# Surrogate-model predictions for materials that may not exist

Within ML-r²SCAN+rVV10 shifted to the HSE06 gap, Cs2K3TlCl6 (C2/m) is found to have an optical constant n at 589 nm of 1.68.

Within ML-DFT-r2SCAN, CaRhO2In4 (R-3m) is found to have an interband part of Im ε(ω) at a photon energy of 0.5 eV of 23.2.

An O interstitial in Hf2AgAs3O12 (R3m) was studied in ML-r²SCAN, against HSE06's band edges, where its depth of the defect's deepest level from the nearer band edge equals 2.03 eV.

Ta2VSe2S4 (R3m) was studied in ML-r²SCAN+rVV10, where its cohesive energy (E_coh) equals 5.46 eV atom⁻¹.

Ba3Lu2O5S (P4/mmm) was studied in ML-DFT-r2SCAN, where its mh* (ab plane) equals 0.95 m_0.

CaIrAl5 (P4/mmm) was studied in ML-DFT-r2SCAN, where its interband part of Im ε(ω) at a photon energy of 1.25 eV equals 27.8.

TlTaOI4 (C2) was studied in ML-DD-r²SCANH with spin-orbit coupling, where its minimum direct energy gap less the fundamental gap with the dielectric-dependent hybrid DD-r²SCANH equals 0.111 eV.

O substituting for S in Sb2Te2S (R-3m) was studied in ML-DD-RSH-CAM (remark: further charges may be stable), where its charge-state transition level (0/+) under the CBM equals 0.44 eV.

Within ML-DD-RSH-CAM, the O vacancy in SrLaMgTaO6 (Pc) (remark: further charges may be stable) is found to have a charge-state transition level (0/+) under the CBM of 1.93 eV.

Within ML-r²SCAN+U, K2VO(Y2O7) (P212121) is found to have an energy by which FM order is favored over the best competing order of -1 meV per magnetic atom.

Fe on Mo's site in BaMo4O8(PO4)2 (I-42m) (in the growth that favours it most) was studied in ML-r²SCAN with HSE06 band edges (remark: further charges may be stable), where its defect formation energy of the 0 charge state for EF at the valence band edge equals 2.31 eV.

K substituting for Ba in BaGeTeO6 (P-6c2) (in the growth that favours it most) was studied in ML-r²SCAN with HSE06 band edges (remark: further charges may be stable), where its defect formation energy of the -1 charge state for EF at the valence band edge equals 3.16 eV.

Within ML-DFT-r2SCAN, InCuSnSeS2 (Cmcm) is found to have a cohesive energy (E_coh) of 3.46 eV atom⁻¹.

AgPbSnS4 (Imma) was studied in ML-DFT-r2SCAN, where its volume-normalized absorption cross section of a small nanosphere in water (400–700 nm) equals 6.01 μm²/μm³.

Within ML-DFT-r2SCAN, Sr2Cu4AlGe3 (P-4m2) is found to have an absorptive part ε2 of the interband dielectric function averaged from 800 to 2500 nm of 25.4.

Within ML-DFT-r2SCAN, Ba2MgAg3Sb4 (P-4m2) is found to have a minimum principal-axis bare plasma energy ħω_p,min of 0.52 eV.

Within ML-DFT-r2SCAN, SrAu6In2Al2 (C2/m) is found to have a g(EF) of 0.325 per eV per atom.

DyFe2SiNi (Cmcm) was studied in ML-DFT-r2SCAN, where its mean sound velocity vm equals 3.17 km/s.

Within ML-DFT-r2SCAN, MgRuBS6 (P213) (at 300 K) is found to have a lattice thermal diffusivity (D_lat) of 1.99 mm²/s.

Within ML-r²SCAN+rVV10, amorphous hafnium yttrium silicon oxynitride (Y/(Hf+Y+Si) = 0.15, Si/(Hf+Y+Si) = 0.11, N/(N+O) = 0.5) (remark: a learned potential made the glass) is found to have a ⟨CN_cation⟩ of 5.70.

YZr2Ta (C2221) was studied in ML-DFT-r2SCAN, where its ħω_p (intraband, unscreened) equals 3.11 eV.

Within ML-DFT-r2SCAN, La4AgAu5 (Pmmm) is found to have a figure of merit ρλ along the optimal transport axis of 13.2 ×10⁻¹⁶ Ω m².

Within ML-DFT-r2SCAN, Nd12Fe5N15 (P-62m) is found to have an interband part of Im ε(ω) at a photon energy of 0.5 eV of 8.8.

Within ML-DFT-r2SCAN, Mn4Ir5In (P4/mmm) is found to have a minimum principal-axis bare plasma energy ħω_p,min of 2.68 eV.

Within ML-r²SCAN+rVV10 and r²SCAN, ordered In0.875Ga0.125Sb (F-43m) is found to have a dimensionless Fröhlich coupling strength for electrons of 0.0311.

CH4WN2O4 (P2/c) was studied in ML-r²SCAN+rVV10 shifted to the HSE06 gap, where its birefringence at 589 nm equals 0.155.

Within ML-r²SCAN+rVV10, Ba4La2Cu2Hg (Cm) is found to have a Debye temperature of 117 K.

La3Zn3Al (Cmcm) was studied in ML-DFT-r2SCAN, where its interband part of Im ε(ω) at a photon energy of 0.5 eV equals 81.

Nb2Co4CNO3 (P63/mmc) was studied in ML-DFT-r2SCAN, where its Young modulus equals 232 GPa.

ScNi4Pd (F-43m) was studied in ML-DFT-r2SCAN, where its F_vib(100 K) equals 31.7 meV atom⁻¹.

Within ML-r²SCAN+rVV10, ordered K0.75Rb0.25InSnSe4 (P-1) (at 300 K) is found to have a CV per unit volume of 1.26 MJ/(m³ K).

ordered CsK0.5Rb0.5MgGe (Amm2) was studied in ML-DFT-r2SCAN, where its predicted direct gap Eg,dir with spin-orbit coupling included equals 0.48 eV.